Machine-learning estimates, not calculations

Within ML-predicted HSE06, the nearest-neighbour pair of Sr at a site normally held by Hf and the Cd_Hf substitutional defect in baddeleyite-type HfO2 (remark: shallow levels aren't counted) is found to have a transition level for 0/-1 relative to the VBM of 0.96 eV.